Formula & Space group & Case & Method & Remark & Result \\
\hline
cubic TlPF$_6$ & Pa$\bar{3}$ & - & ML-r²SCAN+rVV10 & - & m$_e$* 0.97 mₑ \\
hexagonal Pt$_4$Au$_5$P & P$\bar{6}$2m & - & ML-r2SCAN & - & ρ(300 K) 13.3 μΩ-cm \\
BiZn(OH)Te2·5H2O & Cm & - & ML-r2SCAN & - & m$_e$* 0.57 mₑ \\
tetragonal VRh$_4$Zn$_2$In (001) & P4/mmm & - & an ML model of the study of adsorption in HSE06 (starting from r²SCAN's structures) & - & ΔE$_{ads}$(NH$_3$) at the HSE06 level -0.62 eV \\
P63/mmc Nb2GaC(0001) on P-3m1 ZrS2(0001) & - & - & ML-r²SCAN+rVV10 with HSE06 band edges & this method failed a lab check & n-SBH 0.19 eV \\
monoclinic In$_6$S$_7$ & P2$_1$/m & sulfur-site fluorine (F$_\text{S}$), in the growth limit that most favours this defect & ML-r²SCAN with HSE06 band edges & further charges may be stable & midgap formation energy 0.58 eV \\
orthorhombic ScPtCd & Cmcm & - & ML-r2SCAN & - & heat of formation -0.90 eV per atom \\
ditellurium pentoxide (001) with an InGaO$_3$(0001) overlayer, fit 2 & - & - & ML-r²SCAN+rVV10 & this method failed a lab check & work of separation W$_{sep}$ 1.17 J/m² \\
orthorhombic SnO$_2$ & Pbca & oxygen vacancy (V$_\text{O}$) diffusion, ion charge: -2, path: the easiest & ML-HSE06 on a learned potential's paths & - & migration barrier E$_m$ 1.02 eV \\
barium stannate/potassium niobate heterojunction, coherently strained to (001)-oriented SrTiO$_3$ & - & - & an ML model of a dielectric-dependent hybrid + spin-orbit coupling & this method failed a lab check & band offset CBM(KNbO$_3$) − CBM(BaSnO$_3$) -0.40 eV \\
Sr0.5Pb0.5Sn0.75Ti0.25O3/KNbO3 on SrTiO3(001) & - & - & an ML model of a dielectric-dependent hybrid + spin-orbit coupling & this method failed a lab check & band offset CBM(KNbO$_3$) − CBM(Sr$_{0.5}$Pb$_{0.5}$Sn$_{0.75}$Ti$_{0.25}$O$_3$) -1.79 eV \\
amorphous SiO2/HfO2 with an oxide layer of 50% Tb and 50% Tl & - & - & ML-r2SCAN & a learned potential made the glass; this method failed a lab check; the HfO2 is largely crystalline & V$_t$ shift -0.804 V \\
melt-quenched amorphous In$_{0.41}$Pb$_{0.4}$Ga$_{0.19}$O$_{1.3}$ & - & - & ML-r²SCAN+rVV10 & a learned potential made the glass & tensile modulus 53 GPa \\
BaCO3 & Pmmn & at 300 K & ML-r²SCAN+U & - & monoisotopic lattice thermal conductivity 1.57 W/(m K) \\
double perovskite LiLa$_2$NbO$_6$ & - & - & ML-r2SCAN & without LO-TO splitting & highest Γ-point phonon frequency 721 1/cm \\
monoclinic La$_2$Ag$_2$O$_2$PoS & P2$_1$/m & - & ML-r2SCAN & without LO-TO splitting & highest Γ-point phonon frequency 438 1/cm \\
Rh$_2$O$_3$(II) & - & oxygen-site nitrogen (N$_\text{O}$) & ML-HSE06 & further charges may be stable & (0/+) level relative to the valence band maximum 0.28 eV \\
Ba$_{0.5}$Ca$_{0.5}$HfO$_3$/lead titanate heterojunction, coherently strained to (001)-oriented LaAl$_{0.25}$Sc$_{0.75}$O$_3$ & - & - & an ML model of a dielectric-dependent hybrid + spin-orbit coupling & this method failed a lab check & band offset CBM(PbTiO$_3$) − CBM(Ba$_{0.5}$Ca$_{0.5}$HfO$_3$) -2.09 eV \\
In0.6875Ga0.3125As/InAs0.875Sb0.125 on Al0.9375Ga0.0625Sb(001) & - & - & ML-HSE06 + spin-orbit coupling & this method failed a lab check & band offset VBM(In$_{0.6875}$Ga$_{0.3125}$As) − VBM(InAs$_{0.875}$Sb$_{0.125}$) 0.02 eV \\
tetragonal Ti$_3$Fe$_2$Co (115) & P4/mmm & - & ML-r2SCAN & - & O adsorption energy (r2SCAN) -2.92 eV \\
Zn$_{0.0625}$Cd$_{0.9375}$Te/In$_{0.5}$Al$_{0.5}$Sb heterojunction, coherently strained to (110)-oriented CdTe & - & - & ML-HSE06 + spin-orbit coupling & this method failed a lab check & band offset CBM(In$_{0.5}$Al$_{0.5}$Sb) − CBM(Zn$_{0.0625}$Cd$_{0.9375}$Te) -0.06 eV \\
tetragonal ordered Zr$_{0.5}$Ti$_{0.5}$Al & P4/mmm & - & ML-r2SCAN & - & heat of formation -0.44 eV per atom \\
triclinic SIn$_2$ (001) & P$\bar{1}$ & - & ML-r2SCAN & - & work function φ 3.87 eV \\
Cd impurity in HCP Co at T = 500 K & - & - & ML-r2SCAN & - & GB segregation free energy -0.59 eV \\